In place of calculations or measurements, all entries below give a machine-learned model's estimate of what the named method would yield. Some random noise has been added.

[ML-estimated r2SCAN] The segregation energy for the W_i defect at the boundary between Si(111) and a film of Nb3Ir (remark: an idealized interface) is -2.33 eV.
For the In_Si substitutional defect sitting between the TiNi2Ga (relaxed from COD 1522461) film and the Si(001) surface (remark: an idealized interface), the interfacial dopant segregation energy expected from ML-estimated r2SCAN is about -0.8 eV.
Within ML-estimated r2SCAN, the interface segregation energy for the Na_i defect located at the Si(001)/amorphous Sc0.9Al0.1O1.5 boundary (remark: an idealized interface; a learned potential made the glass) comes to -3.6 eV.
Evaluating the segregation energy (minimum dopant energy over interface sites minus its energy within the semiconductor) for substitutional Zn located at the Ge(001)/SrSi boundary (remark: an idealized interface) with ML-estimated r2SCAN gives -1.0 eV.
ML-estimated r2SCAN segregation energy (best interface site versus semiconductor bulk, negative values favour pile-up) for the W interstitial at the buried interface of Pt-covered Si(110) (remark: an idealized interface): -1.9 eV.
The interfacial dopant segregation energy obtained with ML-estimated r2SCAN for Sb occupying one Si site at the interface of Nb3Pt on Si(001) (remark: an idealized interface) is -1.41 eV.
[ML-estimated r2SCAN] The bulk-to-interface segregation energy for WC on Si(111) with the Al_Si substitutional defect at the interface (remark: an idealized interface) is about -1.93 eV.
In the ML-estimated r2SCAN description of an extra Cr atom between lattice sites at the interface of Si(110) with an overlayer of Pt7Cu (relaxed from COD 9017665) (remark: an idealized interface), the energy of segregation (dopant at the optimal interface site minus dopant in the semiconductor) is -1.55 eV.
What does ML-estimated r2SCAN give for the bulk-to-interface segregation energy of the B_Si substitutional defect at the interface between VN and Si(110) (remark: an idealized interface)? -1.0 eV.
Note that the ML-estimated r2SCAN segregation energy per dopant atom for a substitutional Be atom placed at the amorphous HfO1.22N0.52-on-SiGe(001) interface (remark: an idealized interface; a learned potential made the glass) is -0.63 eV.
Method: ML-estimated r2SCAN; property: dopant segregation energy (positive if the dopant prefers the semiconductor interior to every interface site); structure: an interstitial Ni atom at the Hf5Ga3/Si(001) interface (remark: an idealized interface); value: -1.69 eV.
For Bi on the Si sublattice at the Si(001) face beneath a layer of Tl (remark: an idealized interface), the segregation energy (negative when the best interface site is more stable than a site inside the semiconductor) at the ML-estimated r2SCAN level of theory is -2.1 eV.
We consider the Pt2Ge/Si(111) interface with an interstitial Pd atom (remark: an idealized interface), for which the ML-estimated r2SCAN minimum segregation energy (interface minus semiconductor interior, at the most favourable site) is -1.3 eV.
If you need the bulk-to-interface transfer energy (dopant energy at the best interface site minus that in the semiconductor) for a substitutional Mg atom at the interface of Ge(111) with an overlayer of Be (remark: an idealized interface), ML-estimated r2SCAN gives -0.5 eV.
The ML-estimated r2SCAN prediction for the minimum segregation energy (interface minus semiconductor interior, at the most favourable site) of ZrNi3 on Si(001) with an extra C atom between lattice sites at the interface (remark: an idealized interface) is -2.6 eV.
